* Ir5Mn3 (Cmmm): an ML model of the bands' velocities (r2SCAN, with PBEsol's spin-orbit correction) plasma energy in r2SCAN 4.19 eV
* Pd6NbTe2 (P42/mnm): ML-DFT-r2SCAN plasma frequency 3.07 eV
* AuY4Te2S (P2/m): ML-r2SCAN+rVV10 plasma frequency 2.68 eV
* In4NiSb6Pt (Amm2): ML-r2SCAN+rVV10 plasma frequency 3.65 eV
* MgScGa4 (Cmcm): ML-DFT-r2SCAN plasma frequency 4.71 eV
* Sb3Te2S2 (C2/m): ML-r2SCAN+rVV10 plasma frequency 3.87 eV
* Pt2CuIn2 (P-3m1): ML-DFT-r2SCAN plasma frequency 6.35 eV
* InTi6Sb (R3c): ML-DFT-r2SCAN plasma frequency 1.70 eV
* C3Pt2Sb4 (C2/m): ML-r2SCAN+rVV10 plasma frequency 3.59 eV
* Ti3Pt2La (R-3): ML-DFT-r2SCAN plasma frequency 2.14 eV
* AuAg2Te5 (C2/m): ML-DFT-r2SCAN plasma frequency 4.25 eV
* V8BaO16 (P-1): ML-DFT-r2SCAN plasma frequency 0.43 eV
* Rh8In2Sc5Y5 (Amm2): ML-DFT-r2SCAN plasma frequency 2.51 eV
* Ga2NiIr (P4/mmm): ML-DFT-r2SCAN plasma frequency 5.68 eV
* MnAuIn (P4/mmm): ML-DFT-r2SCAN plasma frequency 5.89 eV
* Sr2AgPt3Sb4 (P-43m): ML-DFT-r2SCAN plasma frequency 4.02 eV